Properties predicted by machine learning (not simulated directly).

Calculations on YSc4Fe12Pd6Sn2B10(0001) in R3m with ML-RPBE yield a DFT (RPBE) adsorption energy for C* of 3.12 eV.